Predictions of a model fitted to DFT for materials that may not exist (not simulated directly):

We ran ML-r2SCAN with HSE06 band edges on NbN on SiGe(001) (remark: this method failed a lab check) and found that its Schottky barrier Φn is 0.9 eV.

When PtSn in contact with ZnS(110) is calculated with ML-r2SCAN with HSE06 band edges (remark: this method failed a lab check), the Schottky barrier Φn is 1.7 eV.

We ran ML-r2SCAN with HSE06 band edges on Ag3In on Si(001), with segregated Sn (remark: this method failed a lab check) and found that its Schottky barrier Φn is 0.6 eV.

We ran ML-r2SCAN with HSE06 band edges on Au3In in contact with AlN(000-1) (remark: this method failed a lab check) and found that its Schottky barrier Φn is 3.7 eV.

We ran ML-r2SCAN with HSE06 band edges on CaGe in contact with AlGaAs2(110) (remark: this method failed a lab check) and found that its Schottky barrier Φn is 0.7 eV.

We ran ML-r2SCAN with HSE06 band edges on AuAl2 in contact with AlN(10-10) (remark: this method failed a lab check) and found that its Schottky barrier Φn is 2.6 eV.

We ran ML-r2SCAN with HSE06 band edges on Ni2Ga3 in contact with 6H-SiC(000-1) (remark: this method failed a lab check) and found that its Schottky barrier Φn is 1.3 eV.

We ran ML-r2SCAN with HSE06 band edges on Eu in contact with AlN(000-1) (remark: this method failed a lab check) and found that its Schottky barrier Φn is 2.7 eV.

We ran ML-r2SCAN with HSE06 band edges on NiZn in contact with AlGaAs2(001) (remark: this method failed a lab check) and found that its Schottky barrier Φn is 0.9 eV.

When Ni2In in contact with SiGe(110) is calculated with ML-r2SCAN with HSE06 band edges (remark: this method failed a lab check), the Schottky barrier Φn is 0.7 eV.

When Re3B in contact with Ga2AsP(001) is calculated with ML-r2SCAN with HSE06 band edges (remark: this method failed a lab check), the Schottky barrier Φn is 1.0 eV.

When PdSi in contact with 6H-SiC(000-1) is calculated with ML-r2SCAN with HSE06 band edges (remark: this method failed a lab check), the Schottky barrier Φn is 1.5 eV.

We ran ML-r2SCAN with HSE06 band edges on PdSn4 on AlGaSb2(001) (remark: this method failed a lab check) and found that its Schottky barrier Φn is 0.5 eV.

We ran ML-r2SCAN with HSE06 band edges on YIn3 in contact with O-terminated diamond(111) (remark: this method failed a lab check) and found that its Schottky barrier Φn is 4.4 eV.

We ran ML-r2SCAN with HSE06 band edges on Ca3Au in contact with AlN(0001) (remark: this method failed a lab check) and found that its Schottky barrier Φn is 2.2 eV.

When Y3Au2 in contact with ZnO(000-1) is calculated with ML-r2SCAN with HSE06 band edges (remark: this method failed a lab check), the Schottky barrier Φn is -0.1 eV.

When PdSn3 in contact with Si(100), with Ge segregation is calculated with ML-r2SCAN with HSE06 band edges (remark: this method failed a lab check), the Schottky barrier Φn is 0.6 eV.

When Ba in contact with GaN(000-1) is calculated with ML-r2SCAN with HSE06 band edges (remark: this method failed a lab check), the Schottky barrier Φn is 1.8 eV.

When Nb3Te in contact with 6H-SiC(0001) is calculated with ML-r2SCAN with HSE06 band edges (remark: this method failed a lab check), the Schottky barrier Φn is 0.7 eV.

We ran ML-r2SCAN with HSE06 band edges on Mo5Si3 in contact with SiGe(110) (remark: this method failed a lab check) and found that its Schottky barrier Φn is 0.7 eV.

We ran ML-r2SCAN with HSE06 band edges on Ni2B in contact with BeTe(110) (remark: this method failed a lab check) and found that its Schottky barrier Φn is 1.6 eV.

When IrSn in contact with BeTe(001) is calculated with ML-r2SCAN with HSE06 band edges (remark: this method failed a lab check), the Schottky barrier Φn is 1.9 eV.

When La2Sn5 in contact with diamond(110) is calculated with ML-r2SCAN with HSE06 band edges (remark: this method failed a lab check), the Schottky barrier Φn is 4.1 eV.

When NbGe2 on SiGe(001) is calculated with ML-r2SCAN with HSE06 band edges (remark: this method failed a lab check), the Schottky barrier Φn is 0.7 eV.

When ScRu in contact with ZnO(000-1) is calculated with ML-r2SCAN with HSE06 band edges (remark: this method failed a lab check), the Schottky barrier Φn is -0.1 eV.

When MgCu2 on AlN(000-1) is calculated with ML-r2SCAN with HSE06 band edges (remark: this method failed a lab check), the Schottky barrier Φn is 2.4 eV.

When Au3Cu on ZnS(110) is calculated with ML-r2SCAN with HSE06 band edges (remark: this method failed a lab check), the Schottky barrier Φn is 1.7 eV.

We ran ML-r2SCAN with HSE06 band edges on TaPt2 on Ga2AsSb(110) (remark: this method failed a lab check) and found that its Schottky barrier Φn is 0.1 eV.

We ran ML-r2SCAN with HSE06 band edges on RuB2 in contact with InGaAs2(001) (remark: this method failed a lab check) and found that its Schottky barrier Φn is -0.1 eV.

We ran ML-r2SCAN with HSE06 band edges on NiBi2 on GaN(000-1) (remark: this method failed a lab check) and found that its Schottky barrier Φn is 1.7 eV.

We ran ML-r2SCAN with HSE06 band edges on Au2Ga in contact with Ge(110) (remark: this method failed a lab check) and found that its Schottky barrier Φn is 0.7 eV.

We ran ML-r2SCAN with HSE06 band edges on Mo2N on SiGe(110) (remark: this method failed a lab check) and found that its Schottky barrier Φn is 0.7 eV.